Values estimated by a neural network:

Crystal; Space group; Theory; Modulus of elasticity in shear [GPa]
Sr3TeS2; #9; ML-r²SCAN; 15.2
CeY2H6; #71; ML-r²SCAN; 51